Estimates for ideal, clean interfaces

Au(110)/LaCuO3(10-14) stack | ML-estimated r2SCAN+rVV10 | work of separation (WoS): 1.42 J/m2